Machine-learning estimates, not calculations

Within ML-predicted HSE06, Al at a site normally held by Ge as a nearest neighbour of one N atom in an interstitial position in germanium (remark: shallow levels aren't counted) is found to have a 0/-1 charge-state transition energy above the VBM of 0.72 eV.
Within ML-HSE06, a complex of substitutional N on the O site and La occupying one Mg site at nearest-neighbour separation in rock-salt MgO is found to have a binding energy (positive if they attract) (La_Mg(+1) + N_O(+3) → La_Mg–N_O(+4)) of -0.84 eV.
Within estimated HSE06, interstitial K paired with interstitial K at nearest-neighbour distance in quartz (SiO2) [P3221] is found to have a neutral binding energy of 3.9 eV.
Sc on Ga's site next to a vacancy of In in crystalline InGaZnO4, with Ga and Zn ordered in rows was studied in ML-HSE06, where its neutral-state association energy equals 0.03 eV.
Within ML-predicted r2SCAN, Fe_i carrying total charge +2 in SnO (tetragonal) is found to have a migration enthalpy of 0.71 eV.
Within ML-estimated HSE06, a complex of the Co_i defect and Sc at a site normally held by Zr at nearest-neighbour separation in monoclinic ZrO2 [P21/c] is found to have a binding energy (positive if they attract) (Sc_Zr(-1) + Co_i(0) → Sc_Zr–Co_i(-1)) of 0.26 eV.
A Sb atom occupying a Si site paired with Zn at a Si site in Si-I was studied in ML-HSE06 (remark: shallow levels aren't counted), where its transition level above valence band (0/-1) equals 0.29 eV.
Within estimated DFT-HSE06, Y on Ga's site next to interstitial vanadium (V, which isn't a vacancy) in zinc-blende GaAs [F-43m] is found to have an E_b for neutral pair from neutral constituents (isolated defects minus complex) of 0.25 eV.
Within ML-estimated HSE06, Al on Si's site next to interstitial Ni in 4H-SiC (remark: shallow levels aren't counted) is found to have a transition level for 0/-1 relative to the VBM of 1.7 eV.
Interstitial Be next to interstitial Mn in α-Al2O3 was studied in ML-HSE06, where its binding energy (attraction positive) for Be_i(+2) + Mn_i(+3) → Be_i–Mn_i(+5) equals -1.56 eV.
The interstitial B atom in charge state -1 in quartz-type GeO2 was studied in surrogate HSE06, where its diffusion barrier equals 2.05 eV.
Within estimated HSE06, the 1NN complex of Ti substituting for Si with one Ti atom in place of a host Si atom in β-Si3N4 (remark: shallow levels aren't counted) is found to have a thermodynamic 0/-1 level above the valence band of 3.34 eV.